Estimates for ideal, clean interfaces

## CrB₄(001) (Pnnm) on a Fe₄N(110) (Pm3̄m) substrate
surrogate r2SCAN+rVV10 results
work of separation: 4.5 J/m²

## P4/mmm TiAl(001) on Fm-3m MnS(100)
surrogate r2SCAN+rVV10 results
remark: this method failed a lab check: work of separation
work of separation: 2.66 J/m²

## R-3c TeO3(01-12) on I4/mmm Ba2HfS4(001)
surrogate r2SCAN+rVV10 results
work of separation: 1.91 J/m²

## HfTe₃(001) (P2₁/m) on a Nb₂Se(001) (C2/m) substrate
surrogate r2SCAN+rVV10 results
work of separation: 0.73 J/m²

## SrHfO₃(001) (Pnma) on a BiOF(001) (P4/nmm) substrate
surrogate r2SCAN+rVV10 results
work of separation: 1.18 J/m²

## Ga₂O₃(100) (C2/m) on a Pb₂O₃(101̄) (P2₁/c) substrate
surrogate r2SCAN+rVV10 results
work of separation: 0.71 J/m²

## C(100) (Fd3̄m) on a BaTiO₃(100) (Amm2) substrate
surrogate r2SCAN+rVV10 results
work of separation: 3.06 J/m²

## Re(0001) (P6₃/mmc) on a TiO₂(100) (P4₂/mnm) substrate
surrogate r2SCAN+rVV10 results
remark: this method failed a lab check: work of separation
work of separation: 1.52 J/m²

## V₃Sb(110) (Pm3̄n) on a RbDyO₂(101̄4) (R3̄m) substrate
surrogate r2SCAN+rVV10 results
remark: this method failed a lab check: work of separation
work of separation: 1.97 J/m²

## Pd₁₃Te₃(100) (Fd3̄m) on a NiF₂(110) (P4₂/mnm) substrate
surrogate r2SCAN+rVV10 results
remark: this method failed a lab check: work of separation
work of separation: 0.9 J/m²

## Pmn21 Ag3AsS4(010) on P-3m1 Ho2O2Se(0001)
surrogate r2SCAN+rVV10 results
work of separation: 0.58 J/m²

## P4/nmm SrHCl(001) on F-43m CdS(100)
surrogate r2SCAN+rVV10 results
work of separation: 0.59 J/m²

## Ga-ended Ti₂GaC(0001) (211 MAX structure) covered by CuPd(110)
surrogate r2SCAN+rVV10 results
remark: this method has passed no lab check, and failed one on pairs that react
work of separation: 3.61 J/m²

## AuSn(101̄1) (P6₃/mmc) on a NaTlO₂(101̄4) (R3̄m) substrate
surrogate r2SCAN+rVV10 results
remark: this method failed a lab check: work of separation
work of separation: 1.13 J/m²

## Fd-3m TiW(110) [bcc (110)] on I-42d CuInSe2(101)
surrogate r2SCAN+rVV10 results
remark: this method failed a lab check: work of separation
work of separation: 2.66 J/m²

## Nb₃Au(111) (Pm3̄n) on an Y₃TaO₇(110) (C222₁) substrate
surrogate r2SCAN+rVV10 results
remark: this method failed a lab check: work of separation
work of separation: 2.25 J/m²